ML estimates for possibly hypothetical materials:

formula; method; interface dipole [eV]
cubic Xe (100)/monoclinic SrSiO3 (10-1); ML-r2SCAN+rVV10; -0.19
trigonal CaMg2Bi2 (0001)/TiO2 (100) [P42/mnm]; ML-r2SCAN+rVV10; -1.59
CsCl-type TiTc (110)/cubic NaCl (100); ML-r2SCAN+rVV10; 2.07
Pm-3m Ni3Ge(110) on P-3m1 ZrS2(0001); ML-r2SCAN+rVV10; -0.99
cubic BaF2 (111)/cubic Ge (110), coincidence cell 4; ML-r2SCAN+rVV10; -1.48
orthorhombic Ru2Si (001)/cubic RbAu (110); ML-r2SCAN+rVV10; 2.19
3C-Ag (111)/cubic ZnSe (110); ML-r2SCAN+rVV10; -0.15
tetragonal Mo3B2 (110)/monoclinic Ba2ZnO3 (010); ML-r2SCAN+rVV10; 3.45
monoclinic Ba2ZnO3 (010)/InAlAs2 (100) [P-4m2] [zincblende (110)]; ML-r2SCAN+rVV10; -2.06
cubic Li2Se (111)/tetragonal Cu2ZnGeS4 (110); ML-r2SCAN+rVV10; -1.09
Cmcm BaZnOS(010) on Pnma Sb2Se3(100); ML-r2SCAN+rVV10; 0.05
tetragonal AlGaAs2 (100) [zincblende (110)]/TiO2 (100) [P42/mnm]; ML-r2SCAN+rVV10; -0.30
tetragonal Sr4As2O (001)/cubic C (100); ML-r2SCAN+rVV10; -2.70
cubic YH2 (111)/monoclinic HgCdO2 (11-1); ML-r2SCAN+rVV10; -1.41
hexagonal Pt2Si3 (0001)/tetragonal Cu2HgSiTe4 (001); ML-r2SCAN+rVV10; 0.20
cubic MgSe (100)/rhombohedral Sb2Te3 (0001); ML-r2SCAN+rVV10; 0.06
cubic KCl (100)/rhombohedral MgCN2 (01-12); ML-r2SCAN+rVV10; -0.61
Pm-3m FeCo(110) on F-43m InP(110); ML-r2SCAN+rVV10; 0.67
face-centered cubic Au (111)/trigonal MgBe2N2 (0001); ML-r2SCAN+rVV10; 1.31
R-3c ScBO3(10-14) on I-4 Cu2ZnGeTe4(100); ML-r2SCAN+rVV10; -0.36
ε-GaSe (0001)/cubic ZnS (110); ML-r2SCAN+rVV10; -0.08
cubic CuI (110)/anosovite-type Ta3N5 (001); ML-r2SCAN+rVV10; 0.93
tetragonal Pt2Si (101)/orthorhombic GeAsSe (001); ML-r2SCAN+rVV10; 0.38
P-6m2 NbN(10-11) on Fm-3m NaF(100); ML-r2SCAN+rVV10; 2.84
trigonal Te (10-10)/cubic GaN (110); ML-r2SCAN+rVV10; -0.25
tetragonal AlGaAs2 (112) [zincblende (110)]/α-SrTa2O6 (100); ML-r2SCAN+rVV10; 1.84
Pm-3m RuAl(110) on F-43m NbRuSb(110); ML-r2SCAN+rVV10; 0.78
tetragonal Mo5Si3 (110)/cubic CdF2 (110); ML-r2SCAN+rVV10; 0.65
cubic Fe4N (100)/cubic Ge (100); ML-r2SCAN+rVV10; -0.29
Fm-3m NdSb(100) on Cmc21 Mg2PN3(100); ML-r2SCAN+rVV10; 1.36
cubic TiW (100) [bcc (100)]/tetragonal TeO2 (101); ML-r2SCAN+rVV10; -0.75
orthorhombic YGe3 (010)/cubic PbSe (100); ML-r2SCAN+rVV10; -0.98